# Neural-network predictions for known or invented materials (not calculations)

Calculations on Br$_{6}$Na$_{2}$Sn [P-31m] with ML-r2SCAN+rVV10 yield an estimated direct gap E$_{g}$^dir of 2.31 eV.
Calculations on I$_{5}$K$_{2}$Li$_{3}$ [C2/m] with ML-HSE06 yield an estimated direct gap E$_{g}$^dir of 5.11 eV.
With ML-r²SCAN, we obtain for stibiotantalite (O$_{4}$SbTa) an estimated direct gap E$_{g}$^dir of 3.46 eV.
With ML-r2SCAN+rVV10, we obtain for CsCuCl3 [I4/mmm] an estimated direct gap E$_{g}$^dir of 0.54 eV.
With ML-HSE06, we obtain for BaCa2MoO6 [R-3] an estimated direct gap E$_{g}$^dir of 3.89 eV.
Calculations on MgH4TeO6 [Pna21] with ML-r2SCAN+rVV10 yield an estimated direct gap E$_{g}$^dir of 3.81 eV.
Calculations on Ba$_{3}$Dy$_{6}$Na$_{7}$S$_{18}$U [P2$_{1}$/c] with ML-HSE06 (remark: 4f levels left out) yield an estimated direct gap E$_{g}$^dir of 2.41 eV.
Calculations on CCl$_{2}$Mg$_{2}$N$_{2}$ [P2$_{1}$/c] with ML-r²SCAN yield an estimated direct gap E$_{g}$^dir of 5.15 eV.
With ML-r2SCAN+rVV10, we obtain for C$_{12}$H$_{16}$Br$_{2}$N$_{2}$V$_{2}$O$_{7}$S$_{2}$ [C2] an estimated direct gap E$_{g}$^dir of 2.13 eV.
With ML-r2SCAN+rVV10, we obtain for Ac$_{16}$AsGa$_{8}$N$_{23}$ [P2] an estimated direct gap E$_{g}$^dir of 1.50 eV.
With ML-r2SCAN+U, we obtain for CrHfO$_{6}$Sn [P2$_{1}$/c] an estimated direct gap E$_{g}$^dir of 0.60 eV.
Calculations on CsO$_{8}$Rh$_{5}$ [C2/m] with ML-r²SCAN yield an estimated direct gap E$_{g}$^dir of 1.16 eV.